| formula | space group | method | estimated bandgap [eV] |
|---|---|---|---|
| FeNi$_7$O$_{32}$Sn$_{24}$ | P4/mmm | ML-r2SCAN+U | 0.5 |
| ordered ScGa$_{0.5}$Al$_{0.5}$ | P4/mmm | ML-r2SCAN | 0.0 |
| Ir$_2$Y$_3$Zn$_4$ | C2/m | ML-r2SCAN | 0.0 |
| MoPdRhW | Imm2 | ML-r2SCAN | 0.0 |